Compound & Space group & Functional & Total (electronic + ionic) dielectric constant \\
\hline
Mg4MnSe4S & P-1 & ML-r2SCAN+rVV10 and HSE06 & 13 \\